Surrogate-model predictions

formula  symmetry  system  theory  result
SiGe  F-43m  Al migration by the interstitial mechanism, ordered zinc-blende, charge +3  estimated r2SCAN  hopping barrier for long-range diffusion 0.85 eV
MgO  -  interstitially diffusing Al, q = -1, rock-salt  ML-predicted r2SCAN  hopping barrier for long-range diffusion 1.31 eV
Ge  Fd-3m  vacancy-mediated tellurium diffusion, diamond-cubic, on Ge's site, paired with a vacancy of Ge, charge 0  estimated r2SCAN  kinetic barrier to long-range diffusion 1.24 eV